Values estimated by a neural network for real and hypothetical materials (not calculations):

* Ge2Sb2S7 [Fdd2], (001) facet, from the bulk band edges: ML-r2SCAN meta-GGA ionization potential (IP) 6.17 eV
* ScY3S6 [Ia-3], (111) facet, from the bulk band edges: ML-r2SCAN meta-GGA ionization potential (IP) 6.21 eV